Surrogate-model predictions

| Crystal | System | Method | Energy released by the reaction B_Si(-1) + Te_Si(+2) → B_Si–Te_Si(+1) [eV] |
|---|---|---|---|
| 4H-SiC | B on Si's site next to Te on Si's site | estimated HSE06 | 1.1 |